Estimated by a model fitted to DFT

Compound; Functional; Remark; W_sep [J/m2]
Fm-3m Ir(110) on Ibam SiS2(010); estimated r²SCAN+rVV10; this method failed a lab check: work of separation; 1.33